These notes report only estimates from a machine-learned model of what the named methods would give, not calculations or measurements. Some random noise has been added.

In this work, the trapping energy (energy released when the neutral cluster binds one more neutral interstitial) for an extra Fe atom between lattice sites added to the vacancy-dopant cluster Ga4V in Si (Fd-3m) at the surrogate HSE06 level is 2.20 eV.
The value we adopt for the surrogate HSE06 pair binding energy of the 1NN complex of Re at a site normally held by Cd with one Cl atom in an interstitial position in zinc-blende CdTe (remark: all defects neutral) is 2.45 eV.
At the surrogate r2SCAN level, the best-site segregation energy (interface minus semiconductor interior) for an extra Au atom between lattice sites at the buried interface of Er (hcp)-covered Si(111) (remark: an idealized interface) is -3.46 eV.
Our surrogate r2SCAN estimate of the interfacial segregation energy for P on the Si sublattice at the interface of AgZn on Si(111) (remark: an idealized interface) is -0.7 eV.
For an interface between PdTe (relaxed from COD 1538227) and Si(111) containing interstitial Cu (remark: an idealized interface), the surrogate r2SCAN segregation energy (minimum dopant energy over interface sites minus its energy within the semiconductor) is -1.1 eV.
Surrogate r2SCAN dopant segregation energy (positive if the dopant prefers the semiconductor interior to every interface site) for the Zn interstitial at the boundary between Si(111) and a film of PdGe (MnP type) (remark: an idealized interface): -2.40 eV.
Result for a film of RuAl(110) on In2O3(110) (bixbyite structure) with 8.3 atoms/nm² of Cr at the interface (remark: not checked against measurements), surrogate r2SCAN level, relaxed work of separation: about 2.6 J/m2.
The surrogate r2SCAN+rVV10 data give the relaxed adhesion energy (work per area to split the interface, minimized over which surface keeps the impurity) for a layer of Nb(110) on a substrate of B-type pentoxide-type Nb2O5(111) with 1.1e15 atoms/cm² of B sandwiched between them (remark: this method failed a lab check: a work of adhesion's change between two substrates) as about 1.4 J/m2.
Property: pair binding strength (energy by which the neutral pair lies below its separate neutral constituents); system: the 1NN complex of a substitutional Co atom with Al at a site normally held by Si in Si; surrogate HSE06 value: about -0.1 eV.
If surrogate r2SCAN+rVV10 is used for W(110) on N-ended tungsten carbide-type TaN(10-12) with 12.9 N atoms per square nanometre where the two meet (remark: this method has passed no lab check, and failed one on pairs that react), the resulting impurity-modified work of separation is 1.8 J/m2.
When an overlayer of Pt(001) on KCl(110) (rock salt structure) with O at an areal density of 6.5 nm^-2 at the buried interface (remark: this method failed a lab check: a work of adhesion's change between two substrates) is treated with surrogate r2SCAN+rVV10, the relaxed separation work (lower of the values for leaving the impurity on the film or on the substrate) is about 0.6 J/m2.
The surrogate r2SCAN+rVV10 result for the work of adhesion (energy per area to part the interface into relaxed surfaces, leaving the impurity where the energy is lower) of the interface between Rh(111) and TiN(001) (rock salt structure) containing Zr at 3.4 atoms per nm² (remark: this method has passed no lab check, and failed one on pairs that react) is 3.0 J/m2.
